At the ML-r²SCAN level, Sr2Ca2TeWO8 in I-4 shows a bulk modulus of 90 GPa.
At the ML-r²SCAN level, GaSb(100) contacted by Mo₂C shows an interface energy of 1.56 J/m².
According to ML-HSE06, a Mg substitutional on Al in gold aluminum telluride (AuAlTe₂) in Ibam (remark: further charges may be stable) has a transition level above valence band (0/-1) of 0.04 eV.
At the ML-r2SCAN, averaged at 300 K, over all directions level, Al2Te5 in Pc shows a mean hole mass of 0.84 mₑ.
According to ML-r2SCAN+rVV10, the (010) face of NaInW₂O₈ (sodium indium tungstate) in P2/c has a surface energy of 0.65 J/m2.
At the ML-r²SCAN level, SrAl on amorphous HfSiO4 (remark: a learned potential made the glass; this method failed a lab check) shows an effective work function of 3.64 eV.
According to ML-r²SCAN, the (100) surface of Ca2AgGe2 in C2/m has a work function of 2.77 eV.
According to ML-HSE06, TlTe9SbO21 in P-1 has a predicted band gap of 3.76 eV.
According to ML-RPBE, the (100) surface of SrCr2O4 in Pnma has an adsorption energy of CO by RPBE of -0.65 eV.
At the ML-r²SCAN level, Zr4AgIrAu5 in Im-3 shows a bulk modulus of 155 GPa.
At the ML-r²SCAN level, Si(111) contacted by LaIr₅, with interfacial Se shows an interface energy of -1.71 J/m².
At the ML-r²SCAN level, the (221) face of W-Pt-Cu compound WPt₁₂Cu₃ in P4/mmm shows a work function of 5.33 eV.